Approximate values: calculated results with some random noise added.

The entry for Sb substituting for As or P at the In0.5Ga0.5P/GaAs(001) interface (1.56×10¹⁴ cm⁻²) records the approximate HSE06 hybrid DFT relative energy (substituting for As in atomic layer 3 of GaAs, vs. main interface site) as about 0.00 eV.
In the approximate HSE06 hybrid DFT description of diffusion of interstitial chlorine in zircon-type ZrSiO4 (q=+1), the energy barrier for migration along [0 0 1] is 0.33 eV.
In the case of PbS(111) (Fm-3m) on an YOF(0001) (R-3m) substrate, the conduction band step from YOF to PbS from approximate r2SCAN+rVV10 with HSE06 band edges is about -2.12 eV.
When an interfacial Mg_Ge or Mg_Si defect in the Si0.5Ge0.5/Si(111) heterostructure (1.95×10¹⁴ cm⁻²) (remark: the alloy is an ordered stand-in) is treated with approximate HSE06 hybrid DFT, the impurity energy in bulk Si0.5Ge0.5 relative to bulk silicon is about -0.46 eV.
The diffusion activation energy that approximate r2SCAN meta-GGA assigns to V_Au-mediated Ni_Au diffusion in Au (remark: 2 of the search's elastic bands or relaxations gave no result, which could hide a lower path) is 1.44 eV.
At the approximate r2SCAN meta-GGA level, the binding energy of the complex for Si_Al^{•} + Ti_Al^{•} ⇌ (Si_Al–Ti_Al)^{••} (isolated defects minus complex) for Si on Al's site next to Ti on Al's site in α-Al2O3 (R-3c) is about -0.98 eV.
Estimated solute energy difference (germanium interior minus silicon interior) for Be incorporated on Ge or Si sites at the boundary between the Ge layer and the underlying Si(001) (1.69×10¹⁴ cm⁻²) (approximate HSE06 hybrid DFT): -1.4 eV.
Q: What is the approximate r2SCAN (VASP, on a learned potential's structure, mesh ang: 24) E_seg per defect for a Σ5(210) grain boundary in Cu with O in hole 1 and O in hole 2, in a 2-fold cell? A: about -1.40 eV.
For V_Si-mediated Al_Si diffusion in 4H-SiC (q=-1, unpaired electrons: 2), the migration energy barrier Em parallel to the (0 0 1) plane at the approximate HSE06 hybrid DFT level of theory is about 5.05 eV.
This section concerns I41/amd Mo2N(001) on Fm-3m CoO(100) (remark: this method failed a lab check: a barrier's change between two metals on one substrate), whose Schottky barrier to the valence band in approximate r2SCAN+rVV10 with HSE06 band edges is 2.2 eV.
With approximate r2SCAN meta-GGA, the change in the band discontinuities ΔEv and ΔEc (In0.5Ga0.5As minus InP) for Sc substituting for Ga or In at the In0.5Ga0.5As/InP(001) interface (0.72×10¹⁴ cm⁻²) is 0.00 eV.
Going by approximate r2SCAN meta-GGA, the activation barrier for 3D migration (upper bound) for diffusion of interstitial ruthenium in monoclinic ZrO2 (q=+4, unpaired electrons: 2) should be about 2.8 eV.
Approximate r2SCAN+rVV10 with HSE06 band edges valence band step from Si3Ge to BPO4 for I-4 BPO4(100) on P-4m2 Si3Ge(112) [diamond structure (110)]: about -6.06 eV.
The table lists the approximate r2SCAN meta-GGA ΔEm for 3D migration for Ta migration by the vacancy mechanism in Nb (Im-3m, bcc, on Nb's site, paired with a vacancy of Nb) as about 0.2 eV.
With approximate r2SCAN meta-GGA, the (1-/2-) CTL above the VBM for a lanthanum dopant on a hafnium site complexed with a tungsten dopant on a hafnium site in monoclinic HfO2 (P21/c, no. 14) is about 4.47 eV.
